Surrogate-model predictions

diamond (carbon), substitutional phosphorus atom next to vanadium at an interstitial site; surrogate HSE; complex binding energy for P_C^0 + vanadium_i^0 -> (P_C–vanadium_i)^0 (energy cost of separating the pair) 2.96 eV